# ML estimates (not calculations)

With ML-r2SCAN, we obtain for Pt2Ba3Si4 (C2/m) a R(550 nm) of 38 %.

Calculations on Sc3AsGa2 (Immm) with ML-r2SCAN yield a R(550 nm) of 47 %.

With ML-r2SCAN, we obtain for Ti6SbAsAu2 (C2/c) a R(550 nm) of 51 %.

Calculations on Au2ScZrMg2 (P-3m1) with ML-r2SCAN yield a R(550 nm) of 52 %.